Crystal	Symmetry	System	Theory	Remark	Result
amorphous GaGeSe (atomic ratio Ga:Ge:Se = 34:13:53)	-	-	ML-r2SCAN+D3	a learned potential made the glass	predicted electronic band gap ignoring tail states 1.89 eV
YScO<sub>3</sub>/NaNbO<sub>3</sub>, (001) orientation, at the in-plane lattice constant of SrTiO<sub>3</sub>	-	-	an ML model of a dielectric-dependent hybrid + SOC	this method failed a lab check	conduction band offset ΔE<sub>c</sub> (positive if lower in YScO<sub>3</sub>) -3.46 eV
CoNi<sub>2</sub>Cu	P-6m2	neutral missing nickel atom (v<sub>Ni</sub>), Ni-rich	ML-DFT (r2SCAN)	-	defect formation energy 1.34 eV
Sc4SiS8	F-43m	-	ML-DFT (r2SCAN)	-	hole effective mass m<sub>h</sub>* 1.20 m_0
LaFeIrO<sub>6</sub>	P312	-	ML-r2SCAN+U and HSE06	-	static dielectric constant κ 27.2
amorphous GeSiAsSe (atomic ratio Ge:Si:As:Se = 24:20:8:48)	-	-	an ML model of a learned potential	-	density ρ 3.91 g/cm^3
bilayer VGeTe3	-	-	ML-r2SCAN+rVV10	this method failed a lab check	work of separation 0.299 J/m^2
amorphous Mg43Sc32Sb25 oxynitride with 21% N	-	-	ML-DFT (r2SCAN)	a learned potential made the glass	formation energy per atom -2.36 eV per atom
tetragonal TaAs(103) on top of tetragonal BaSrTi<sub>2</sub>O<sub>6</sub>(110) [perovskite (100)]	-	-	ML-r2SCAN+rVV10 with HSE06 band edges	this method failed a lab check	Schottky barrier height for electrons 0.38 eV
Hf<sub>2</sub>ZrTiN<sub>2</sub>	Pmmm	-	ML-r2SCAN+rVV10	-	G 110 GPa
amorphous Mg<sub>21.7</sub>Al<sub>14.2</sub>La<sub>8.4</sub>O<sub>55.7</sub>	-	-	ML-DFT (r2SCAN)	a learned potential made the glass	formation energy per atom -3.09 eV per atom
Fr<sub>2</sub>AgPS<sub>4</sub>	P-1	(0 1 0) surface plane, from the bulk band edges	ML-r2SCAN+rVV10	-	ionization potential (IP) 4.18 eV
Co<sub>3</sub>SbAsO<sub>8</sub>	P2<sub>1</sub>/c	-	ML-r2SCAN+U	without LO-TO splitting	highest phonon wavenumber at q = 0 (without LO–TO splitting) 792 cm^-1
TlPHSe<sub>3</sub>	C2/m	-	ML-r2SCAN+rVV10	-	E<sub>f</sub> -0.21 eV per atom
amorphous MgGeS (atomic ratio Mg:Ge:S = 29:5:66)	-	-	an ML model of a learned potential	-	density ρ 2.53 g/cm^3
amorphous Al<sub>30.4</sub>Zr<sub>4.8</sub>Sr<sub>4.8</sub>O<sub>60</sub>	-	-	ML-r2SCAN with HSE06's shift	a learned potential made the glass; this method failed a lab check	predicted optical band gap E<sub>g</sub> from the Tauc plot 5.68 eV